All results below come from a machine-learned surrogate that estimates what the named method would give; none is a calculation or measurement. Some random noise has been added.

For a system consisting of a substitutional Te atom at the interface between Ti and SiGe(001) (remark: an idealized interface), the ML-estimated DFT (r2SCAN) dopant segregation energy (positive if the dopant prefers the semiconductor interior to every interface site) is -2.0 eV.
The segregation energy (energy change on moving the dopant from inside the semiconductor to its most stable interface site) for a single Se atom replacing Si at the buried interface of Ta5B6-covered Si(110) (remark: an idealized interface), according to ML-estimated DFT (r2SCAN), is -2.04 eV.
Density functional theory with ML-estimated DFT (r2SCAN) puts the interface segregation energy for a single Cr interstitial at the Si(001) face beneath a layer of Pd3B (remark: an idealized interface) at -1.96 eV.
We report the ML-estimated DFT (r2SCAN) interface segregation energy (lowest-energy interface site minus semiconductor bulk site) for substitutional As at the boundary between Si(001) and a film of a-Al2O3 (remark: an idealized interface; a learned potential made the glass) as about -0.73 eV.
The value we adopt for the ML-estimated DFT (r2SCAN) best-site segregation energy (interface minus semiconductor interior) of an interstitial Ru atom located at the Si(111)/Hf3Si2 boundary (remark: an idealized interface) is -2.47 eV.
Based on ML-estimated DFT (r2SCAN), the segregation energy (energy change on moving the dopant from inside the semiconductor to its most stable interface site) for a single O interstitial where Eu meets Ge(001) (remark: an idealized interface) is estimated at -2.8 eV.
Based on ML-estimated DFT (r2SCAN), the segregation energy (final minus initial energy as the dopant leaves the semiconductor interior for the best interface site) for substitutional Al at the junction of Hf2Si (CuAl2 type) and Ge(001) (remark: an idealized interface) is estimated at -0.39 eV.
Property: dopant segregation energy (best interface site relative to the semiconductor interior, negative if the interface is preferred); system: a substitutional Bi atom located at the Si(110)/ZrSi2 boundary (remark: an idealized interface); ML-estimated DFT (r2SCAN) value: -1.6 eV.
The ML-estimated DFT (r2SCAN) data give the solute segregation energy (energy with the dopant at its preferred interface site less that with it in the semiconductor) for the Bi_Si substitutional defect at an interface site in the a-SiO1.22N0.52/SiGe(001) stack (remark: an idealized interface; a learned potential made the glass) as -1.3 eV.
If you need the dopant segregation energy (best interface site relative to the semiconductor interior, negative if the interface is preferred) for Mn at an interstitial site at the interface of Sc on SiGe(001) (remark: an idealized interface), ML-estimated DFT (r2SCAN) gives about -1.67 eV.
Within ML-estimated DFT (r2SCAN), the segregation energy (final minus initial energy as the dopant leaves the semiconductor interior for the best interface site) for Sb on a host lattice site where a-Y0.8Al0.2O1.5 meets Si(001) (remark: an idealized interface; a learned potential made the glass) comes to about 0.1 eV.
Property: bulk-to-interface transfer energy (dopant energy at the best interface site minus that in the semiconductor); system: interstitial Al at the interface between ErSi and Si(110) (remark: an idealized interface); ML-estimated DFT (r2SCAN) value: -1.5 eV.
Density functional theory with ML-estimated DFT (r2SCAN) puts the interfacial segregation energy (energy at the preferred interface site, taking the semiconductor interior as zero) for S at a site normally held by Ge at the Ge(110) face beneath a layer of V3Ge (relaxed from COD 1538974) (remark: an idealized interface) at -2.9 eV.
The solute segregation energy (energy with the dopant at its preferred interface site less that with it in the semiconductor) for an extra Ni atom between lattice sites sitting between the PdGe (MnP type) film and the Ge(111) surface (remark: an idealized interface), according to ML-estimated DFT (r2SCAN), is -1.9 eV.
Within ML-estimated DFT (r2SCAN), the segregation energy per atom (most stable interface position minus a position inside the semiconductor) for substitutional Sn on the Si site sitting between the a-Al2Hf2O7 film and the Si(001) surface (remark: an idealized interface; a learned potential made the glass) comes to -0.10 eV.
For a single F interstitial where Pt (fcc) meets Ge(111) (remark: an idealized interface), the solute segregation energy (energy with the dopant at its preferred interface site less that with it in the semiconductor) expected from ML-estimated DFT (r2SCAN) is -0.6 eV.
